ML estimates for materials that may not exist (not simulated directly)

| crystal | space group | theory | unscreened plasma energy of free electrons [eV] |
|---|---|---|---|
| Sc4Zn3Si | R-3m | ML-r2SCAN meta-GGA | 3.17 |
| Mg6ZnGa3B4 | I4/m | ML-r2SCAN meta-GGA | 4.93 |
| Sb6GaTe3Se2 | C2/m | ML-r²SCAN+rVV10 | 2.75 |
| ordered Si0.75Ge0.25Ni | Pmn21 | ML-r2SCAN meta-GGA | 4.78 |
| Si8NiPt2Rh7 | Pmmm | ML-r2SCAN meta-GGA | 3.90 |
| TiTa2C | P4/nmm | ML-r2SCAN meta-GGA | 4.69 |
| V2Ga8AuC2 | C2/m | ML-r2SCAN meta-GGA | 3.35 |
| MnNi2Ga4 | Ia-3 | ML-r2SCAN meta-GGA | 3.23 |